Ni19O10 [P2/m] / ML-r2SCAN+U+rVV10 / predicted band gap: 0.0 eV
Mg2ZnS3 [Cc], As at the S position / ML-r2SCAN with HSE06 band edges (remark: further charges may be stable) / transition level above valence band (0/-1): 1.9 eV
In0.125Al0.875N/In0.125Ga0.875N, coherently strained to (0001)-oriented Al0.625Ga0.375N / ML-HSE06 + SOC (remark: this method failed a lab check) / hole barrier from the first layer into the second: -0.7 eV
(101)-oriented Hf2RuIr surface [P4/mmm] / an ML model of the study of adsorption in HSE06 (starting from r2SCAN's structures) / adsorption energy of F by HSE06: -2.2 eV